Estimates, from a fitted model

Columns: ML-estimated Debye temperature [K]; ML-estimated thermal conductivity κ [W/m·K]; ML-estimated highest optical phonon frequency [cm⁻¹]; ML-estimated volume per atom [Å^3]
B2Mo5As = 466, 22, 560, 12.70
TaFe2Si2 = 455, 5.7, 490, 12.70
Mn3CdN = 383, 6.2, 560, 12.89
Nb0.12Sb0.88Se2 = 173, 0.9, 260, 26.9
Ni1.2Pd4.8Mo6C = 387, 11, 460, 13.87
Rb5Zn10CdSb9 = 186, 1.0, 190, 27.9
HfS5Sm2 = 295, 1.4, 360, 20.6
FPt2Sn2 (P4/mmm) = 217, 25, 280, 18.08
Cs0.7Ba0.3 = 50.7, 4.6, 120, 96.5
Sr0.04Pb0.96TiO3 (P4mm) = 318, 2.5, 750, 12.91
LaSnGe = 247, 11, 200, 26.2
La3InTe = 183, 12, 160, 32.8
CaSi1.94Ge0.06Ni = 463, 28, 400, 17.03
La5Si2O3 = 296, 2.9, 390, 22.8
S0.28Se1.72W0.05Mo0.95 (P-6m2) = 262, 20, 410, 19.88
LaCaNiO4 = 431, 2.6, 650, 12.43
ScInPt = 237, 15, 230, 19.18
In4S3 (Pnnm) = 227, 1.0, 290, 25.3
SV2 = 513, 7.1, 430, 13.56
CuTe3.38Ir2S0.62 = 171, 3.8, 300, 22.2
TlCo0.02Ni1.98S2 = 191, 11, 360, 18.41
TaGaTe3Ir4 = 187, 2.1, 270, 20.1
TiCuPd = 344, 30, 260, 14.27
AgPAu2 = 159, 18, 300, 17.82
MnSbSi2 = 341, 11, 430, 18.42
TbScTi = 253, 9, 210, 24.5
Ti4Re2Te8 = 203, 1.5, 280, 24.4
GeAlNi2 (Fm-3m) = 327, 29, 300, 12.00
MnGa2Se3O10 = 328, 2.1, 860, 13.72
B0.68Pt0.32 = 398, 40, 880, 9.49
Cu2InRh = 314, 80, 220, 14.22
Ti0.2SbRhW0.8 = 274, 2.8, 290, 17.85